Estimated by a model fitted to DFT

HfO2 (space group #29), (F_{O} + Be_{Hf}) complex; ML-predicted HSE06 (remark: shallow levels aren't counted); trap level E_t − E_v (2+/1+) 0.71 eV
alpha-Al2O3, (Lu_{Al} + Fe_{Al}) complex; ML-HSE06 (remark: shallow levels aren't counted); trap level E_t − E_v (0/1−) 4.19 eV